Wherever a method is named below, the value is a machine-learned estimate of what it would give, not a calculation or measurement. Some random noise has been added.

Evaluating the binding energy (cost of moving the two defects far apart, all species neutral) for the nearest-neighbour pair of the H-on-O substitution and one Ta atom in an interstitial position in Al2O3 (R-3c) with ML-estimated HSE06 gives 2.9 eV.
This section concerns C at an interstitial site paired with an extra Fe atom between lattice sites at nearest-neighbour distance in CeO2 (Fm-3m), whose pair dissociation energy (energy needed to split the neutral pair into isolated neutral defects) in ML-estimated HSE06 is 3.64 eV.
For the defect-pair binding energy (all species neutral, positive for attraction) of the nearest-neighbour pair of the Ni_i defect and one Te atom in place of a host Sb atom in zinc-blende GaSb, ML-estimated HSE06 yields about -0.1 eV.
For the O interstitial with interstitial Al as its nearest neighbour in SnO, ML-estimated HSE06 gives the neutral-pair binding energy as about 0.2 eV.
Going by ML-estimated HSE06, the complex binding energy (sum of the two neutral formation energies minus that of the neutral pair) for the defect formed when the Sr monovacancy captures an interstitial Mn atom in SrTiO3 (I4/mcm) should be 5.23 eV.
Property: defect-pair binding energy; system: a single Cu atom replacing W and Se on the S sublattice in adjacent positions in the bulk 2H-WS2 lattice (remark: all defects neutral); ML-estimated HSE06 value: 0.1 eV.
The ML-estimated HSE06 functional places the complex binding energy (sum of the two neutral formation energies minus that of the neutral pair) for the Sb-on-B substitution next to the Hf-on-B substitution in zinc-blende BAs at 1.2 eV.
We report the ML-estimated HSE06 defect-pair binding energy for the 1NN complex of Pd substituting for Si with an interstitial Pt atom in SiC (P63mc) (remark: all defects neutral) as about 4.30 eV.
As for the nearest-neighbour pair of one S atom in place of a host N atom and a single Nb atom replacing Ga in GaN (P63mc), the pair binding energy (neutral charge states, negative if unbound) with ML-estimated HSE06 comes out at 0.0 eV.
Using ML-estimated HSE06, we find that the pairwise binding energy for CdTe (F-43m) containing the Ga_Cd substitutional defect and interstitial Au as nearest neighbours (remark: all defects neutral) is 0.4 eV.
